Rough figures, taken from calculations and perturbed at random

2H-WSe2 in P63/mmc, nitrogen-nitrogen pair (N_Se–N_Se) by approximate hybrid DFT (HSE06) (remark: N_Se–N_Se(-2) has its parts in two layers) → association energy (> 0 is attractive) for (N_Se-N_Se) (q = -2) from N_Se (q = -1) + N_Se (q = -1) -0.01 eV
theta-Al2O3 in C2/m, hydrogen-gallium pair (H_i–Ga_Al) by approximate hybrid DFT (HSE06) → association energy (> 0 is attractive) for (Ga_Al-H_i) (q = -1) from Ga_Al (q = 0) + H_i (q = -1) 0.05 eV
tetragonal SrTiO3 in I4/mcm, vacancy-niobium pair (Va_Sr–Nb_Ti) by approximate hybrid DFT (HSE06) (remark: sensitive to the host's soft mode; the perfect host can distort, which the reference lacks; the host may rearrange around v_Sr(0)) → association energy (> 0 is attractive) for neutral defects 2.19 eV
HfO2 in Pca21, oxygen-silicon pair (O_i–Si_Hf) by approximate hybrid DFT (HSE06) (remark: the host may rearrange around O_i(+2)) → association energy (> 0 is attractive) for (Si_Hf-O_i) (q = +2) from Si_Hf (q = 0) + O_i (q = +2) 1.11 eV
zincblende CdTe in F-43m, indium-gallium pair (In_Cd–Ga_Cd) by approximate hybrid DFT (HSE06) → association energy (> 0 is attractive) for (Ga_Cd-In_Cd) (q = +2) from Ga_Cd (q = +1) + In_Cd (q = +1) -0.15 eV
diamond-cubic Ge, lithium-vacancy pair (Li_i–Va_Ge) by approximate hybrid DFT (HSE06) (remark: the atom fills the vacancy) → association energy (> 0 is attractive) for neutral defects 2.02 eV
4H-SiC in P63mc, nitrogen-fluorine pair (N_C–F_C) by approximate hybrid DFT (HSE06) (remark: F_C–N_C(+4) may not be converged) → association energy (> 0 is attractive) for (F_C-N_C) (q = +4) from F_C (q = +3) + N_C (q = +1) -1.12 eV
monoclinic ZrO2 in P21/c, Hf on Zr's site next to Ti on Zr's site by approximate hybrid DFT (HSE06) → association energy (> 0 is attractive) for (Hf_Zr-Ti_Zr) (q = -1) from Hf_Zr (q = 0) + Ti_Zr (q = -1) -0.19 eV
rhombohedral LaAlO3 in R-3c, vacancy-silicon pair (Va_O–Si_Al) by approximate hybrid DFT (HSE06) → association energy (> 0 is attractive) for (Si_Al-Va_O) (q = +1) from Si_Al (q = +1) + Va_O (q = 0) 0.32 eV
fluorite CaF2, vacancy-oxygen pair (Va_F–O_F) by approximate hybrid DFT (HSE06) (remark: the host may rearrange around O_F–v_F(+2); the host may rearrange around O_F(+2)) → association energy (> 0 is attractive) for Fermi level at the host's own trapped hole's level -0.51 eV
ceria (CeO2) in Fm-3m, Sc on Ce's site next to a vacancy of O by approximate hybrid DFT (HSE06) (remark: a lower state of Sc_Ce–v_O(0) may be missing; a lower state of v_O(0) may be missing) → association energy (> 0 is attractive) for neutral defects 2.74 eV
hexagonal La2O3 in P-3m1, nitrogen-nitrogen pair (N_O–N_O) by approximate hybrid DFT (HSE06) (remark: the host may rearrange around N_O–N_O(+8); N_O–N_O(+8) may not be converged; N_O(+4) may not be converged; a level of N_O–N_O may be missing) → association energy (> 0 is attractive) for (N_O-N_O) (q = +8) from N_O (q = +4) + N_O (q = +4) -1.08 eV
α-quartz SiO2, fluorine-nitrogen pair (F_i–N_O) by approximate hybrid DFT (HSE06) (remark: N_O–F_i can rearrange into a lower defect; F_i can rearrange into a lower defect) → association energy (> 0 is attractive) for (N_O-F_i) (q = 0) from N_O (q = 0) + F_i (q = 0) 2.93 eV
β-Si3N4, hydrogen-vacancy pair (H_i–Va_Si) by approximate hybrid DFT (HSE06) (remark: v_Si(-4) may not be converged; v_Si can rearrange into a lower defect) → association energy (> 0 is attractive) for Fermi level at the conduction band minimum 0.46 eV
wurtzite GaN in P63mc, P on N's site next to interstitial N by approximate hybrid DFT (HSE06) (remark: P_N–N_i(+5) has rearranged away from the named sites; P_N–N_i(+5) may not be converged; the host may rearrange around P_N–N_i(+5)) → association energy (> 0 is attractive) for (P_N-N_i) (q = +5) from P_N (q = +1) + N_i (q = +3) + h⁺ 3.5 eV
hexagonal BN, vacancy-magnesium pair (Va_N–Mg_B) by approximate hybrid DFT (HSE06) → association energy (> 0 is attractive) for (Mg_B-Va_N) (q = -1) from Mg_B (q = -1) + Va_N (q = 0) 3.96 eV